Machine-learning estimates, not calculations

We ran estimated HSE06 on the gallium–boron complex (Ga_P–B_In) in zinc-blende indium monophosphide (remark: shallow levels aren't counted) and found that its (1+/2+) double donor level above the valence band is 0.21 eV.

When the zinc–magnesium complex (Zn_Ti–Mg_Ti) in anatase titanium(IV) oxide is calculated with surrogate HSE06, the E_b (energy released on pairing) for Mg_Ti[2−] + Zn_Ti[0] → (Mg_Ti–Zn_Ti)[2−] is 0.46 eV.

We ran ML-HSE06 on the nickel–scandium complex (Ni_i–Sc_Hf) in monoclinic hafnium(IV) oxide and found that its E_b (energy released on pairing) for Sc_Hf[1−] + Ni_i[1+] → (Sc_Hf–Ni_i)[0] is 0.57 eV.

We ran ML-predicted HSE06 on Si on O's site next to Te on O's site in rutile GeO2 (space group P42/mnm) and found that its E_b (energy released on pairing) for Si_O[1+] + Te_O[0] → (Si_O–Te_O)[1+] is 1.6 eV.

When the nickel–platinum complex (Ni_i–Pt_Si) in diamond cubic elemental silicon is calculated with ML-estimated HSE06 (remark: shallow levels aren't counted), the (1−/0) acceptor level above the valence band is 0.82 eV.

When Mo migration by the interstitial mechanism in AlN (space group P63mc) (wurtzite, charge +1) is calculated with estimated r2SCAN, the migration barrier is 2.07 eV.

When H_i migration in bixbyite diindium trioxide (charge state +1) is calculated with ML-predicted r2SCAN, the migration barrier is 0.98 eV.

When the tellurium–silicon complex (Te_O–Si_O) in baddeleyite (zirconium(IV) oxide) is calculated with ML-predicted HSE06, the E_b (energy released on pairing) for Fermi level at the host's own trapped hole's level is -3.45 eV.

When the vacancy–niobium complex (Va_Ga–Nb_Zn) in indium gallium zinc oxide (space group P2/m) (chemically ordered alloy) is calculated with ML-estimated HSE06, the E_b (energy released on pairing) for Nb_Zn[3+] + Va_Ga[2−] → (Nb_Zn–Va_Ga)[1+] is 2.83 eV.

We ran estimated HSE06 on the silicon–boron complex (Si_C–B_C) in carbon (space group Fd-3m) (remark: shallow levels aren't counted) and found that its (1−/0) acceptor level above the valence band is 1.66 eV.

When the lithium–sulfur complex (Li_i–S_Ge) in diamond-cubic germanium is calculated with estimated HSE06 (remark: shallow levels aren't counted), the (1−/1+) transition level above the valence band is 0.73 eV.

We ran estimated HSE06 on Si on O's site next to Y on Al's site in α-Al2O3 (space group R-3c) (remark: shallow levels aren't counted) and found that its (2−/1−) double acceptor level above the valence band is 5.18 eV.